the junction between MgS1−xSex (x = 0.5625) and InxAl1−xP (x = 0.875) grown on InP(001) was studied in ML-HSE06 + spin-orbit coupling (remark: this method failed a lab check), where its barrier height for electrons going from the first layer to the second layer equals -0.7 eV.